ML estimates for possibly hypothetical materials

Calculations on an Al dopant on a Zn site (Al_Zn) in cubic Zn4SeS3 (P-43m) with ML-HSE06 (remark: further charges may be stable) yield a (+/0) level relative to the valence band maximum of 3.0 eV.
Calculations on CrB-type ZrCu(001) surface with ML-r2SCAN yield a work function of 3.9 eV.
With ML-r2SCAN, we obtain for the (116) surface of LaAuZnGa2 (I-4m2) a surface energy σ of 1.1 J/m2.
Calculations on non-crystalline ZrC (atomic ratio Zr:C = 85:15, ρ = 2.297 g/cm³) with ML-r2SCAN+rVV10 (remark: a learned potential made the glass) yield a Young's modulus of 89 GPa.